Machine-learning estimates for known or invented materials

BeGe2O5 (01-2) surface (space group P-1) by ML-DFT-r2SCAN → predicted gap at face 3.13 eV
CsLaP4O12 (space group P21), (100) surface by ML-DFT-r2SCAN → predicted gap at face 5.12 eV